Calculated results with some random noise added

Si occupying one Hf site and N at a site normally held by O side by side in polar orthorhombic HfO2 was studied in approximate HSE06, where its transition level above valence band (+3/+1) equals 1.55 eV. Cl on C's site next to Sc on Si's site in 4H-SiC (P63mc) was studied in approximate HSE06, where its +2/+1 thermodynamic level (from VBM) equals 2.07 eV.